Estimated by a model fitted to DFT

| Compound | Theory | Remark | W_sep [J m-2] |
|---|---|---|---|
| K2SnCl6(110)/Tl2PtCl6(110) junction | ML-predicted r2SCAN+rVV10 | - | 0.41 |
| HfB12(110)/LuMg(110) junction | ML-predicted r2SCAN+rVV10 | - | 4.57 |
| P63/mmc Ru(10-11) on Pm-3m YbHg(111) | ML-predicted r2SCAN+rVV10 | - | 2.86 |
| hexagonal C(0001)/PrH2(111) junction | ML-predicted r2SCAN+rVV10 | - | 0.71 |
| I4/mcm Zr2Si(001) on Fm-3m ZrN(100) | ML-predicted r2SCAN+rVV10 | - | 3.17 |
| Ca(001)–corundum-structured Ga2O3(11−20) interface | ML-predicted r2SCAN+rVV10 | this method failed a lab check: a work of adhesion's change between two substrates | 2.45 |
| Pm-3m TiTc(110) on Fd-3m LiGa(110) | ML-predicted r2SCAN+rVV10 | - | 3.28 |
| Mg(10-10)/Cu3Al(100) junction | ML-predicted r2SCAN+rVV10 | - | 2.03 |